{"compound": "PdNd3GeS7", "space_group": "P-1, triclinic", "method": "ML-r2SCAN", "dimensionless Fröhlich hole–phonon coupling constant": 2.60}
{"compound": "ordered Ba1.5Sr1.5Fe2Br2O5", "space_group": "Cc, monoclinic", "method": "ML-r2SCAN+U shifted to the HSE06 gap", "direct-transition absorption onset at α = 10 × 10⁴ cm⁻¹ [eV]": 4.40}
{"compound": "AgLaCa2", "space_group": "P4mm, tetragonal", "method": "ML-r2SCAN", "elastic modulus c12 [GPa]": 14}
{"compound": "C2/c Ta2O5(110) on Pnma BaCO3(101)", "method": "ML-r2SCAN+rVV10 with HSE06 band edges", "conduction-band offset (film minus the substrate) [eV]": -1.13}
{"compound": "Pbcn BiVO4(010) on P63/mmc MoS2(0001)", "method": "ML-r2SCAN+rVV10 with HSE06 band edges", "conduction-band offset (film minus the substrate) [eV]": -0.26}
{"compound": "ErPt2 on α-Ga2O3(0001)", "method": "ML-r2SCAN with HSE06 band edges", "remark": "this method failed a lab check; 4f levels left out", "Schottky barrier height for holes [eV]": 4.39}
{"compound": "MgMnAl15Rh", "space_group": "P-1", "method": "ML-r2SCAN", "free-carrier plasma energy without interband screening [eV]": 4.02}
{"compound": "PdIn2", "space_group": "Fddd", "method": "ML-r2SCAN", "interband imaginary permittivity ε″ at 0.75 eV": 65}
{"compound": "Ti2MgCaO6", "space_group": "R3, rhombohedral", "system": "Br_i", "method": "ML-r2SCAN, against HSE06's band edges", "distance of the deepest charge transition level from the closer band edge [eV]": 2.50}
{"compound": "Cu(111) on MgO(001) (rock salt structure)", "method": "ML-r2SCAN+rVV10", "remark": "this method failed a lab check", "Young's contact angle [deg]": 126}
{"compound": "Cs2Sr2Si3O9", "space_group": "I213, cubic", "method": "ML-r2SCAN", "mean polar LO phonon energy [meV]": 41.9}
{"compound": "TiGe23N32", "space_group": "P-43m, cubic", "method": "ML-r2SCAN", "crystal binding energy relative to isolated atoms [eV per atom]": 4.52}
{"compound": "WNiLaNaO6", "space_group": "P21/m, monoclinic", "method": "ML-r2SCAN+U", "max. atomic-sphere spin moment m_s [Bohr magnetons]": 1.72}
{"compound": "Ni2Ag2La", "space_group": "P4/nmm, tetragonal", "method": "ML-r2SCAN", "localised surface plasmon Q factor (−ε_1/ε_2) for 633 nm light": 0.28}
{"compound": "Pt2Y3", "space_group": "Fm-3m, cubic", "method": "ML-r2SCAN", "interband imaginary permittivity ε″ at 0.5 eV": 63}
{"compound": "RbBOF2", "space_group": "P21/c, monoclinic", "method": "ML-r2SCAN shifted to the HSE06 gap", "long-wavelength birefringence": 0.0240}
{"compound": "Ba3Ac4Be3Sn6O18", "space_group": "Pnma", "method": "ML-r2SCAN", "mass per unit volume [g/cc]": 6.86}
{"compound": "Ta4Ba5O15", "space_group": "P-3c1, trigonal", "system": "at a temperature of 300 K", "method": "ML-r2SCAN", "100 × κ_C/(κ_P + κ_C)": 16.1}
{"compound": "SnW2O7", "space_group": "P21", "method": "ML-r2SCAN+U", "electron effective mass for density of states calculations [mₑ]": 3.8}
{"compound": "Rh2RuIn2Al", "space_group": "P1, triclinic", "method": "ML-r2SCAN", "percentage of solar radiation absorbed by an opaque slab [%]": 45.6}
{"compound": "BiSn2La2Cs3O6", "space_group": "P1, triclinic", "method": "ML-r2SCAN+rVV10 and r2SCAN", "m* (hole polaron) [mₑ]": 2.48}
{"compound": "Pb2BrClF2", "space_group": "P4mm, tetragonal", "method": "ML-r2SCAN shifted to the HSE06 gap", "birefringence value (Δn) at λ = 589 nm": 0.112}
{"compound": "Tl(0001) on Nb2O5(111) (B-type pentoxide structure)", "method": "ML-r2SCAN+rVV10", "remark": "this method failed a lab check", "min(W_sep, 2γ_metal) [J/m^2]": 0.498}
{"compound": "In5Zn3La2", "space_group": "Ibam, orthorhombic", "method": "ML-r2SCAN", "electronic DOS g(E_F) [per eV per atom]": 0.259}